Values estimated by a neural network for known or invented materials.

- amorphous Ge19Sb11Se67S3 (at.%): ML-r²SCAN+rVV10 (remark: a learned potential made the glass) formation energy -0.15 eV/atom
- Cu3 Mo10 Nb2 Rh3 Zr12 (space group No. 5): ML-r2SCAN estimated band-gap energy 0.00 eV